Estimates for ideal, clean interfaces

{"formula": "cubic Au(100) on a cubic YZn(100) substrate", "xc": "ML-predicted r2SCAN+rVV10", "work of separation [J/m²]": 3.4}
{"formula": "W(110)–B-ended VB2(0001) interface", "xc": "ML-predicted r2SCAN+rVV10", "remark": "this method has passed no lab check, and failed one on pairs that react", "work of separation [J/m²]": 5.6}
{"formula": "cubic Fe3Si(111) on a cubic Mo3Si(100) substrate", "xc": "ML-predicted r2SCAN+rVV10", "work of separation [J/m²]": 4.7}
{"formula": "cubic ThRh3(111) on a hexagonal PdTe(10-10) substrate", "xc": "ML-predicted r2SCAN+rVV10", "work of separation [J/m²]": 2.5}